Surrogate-model predictions

R-3m YOF(0001) on R-3m TlErS2(0001) was studied in estimated r2SCAN+rVV10, where its work of separation equals 0.21 J m⁻².